A fitted model's guesses for materials that may not exist

V(110) bonded to Sn-terminated SrSnO3(010) by ML-r2SCAN+rVV10 with HSE06 band edges -> electron barrier 0.1 eV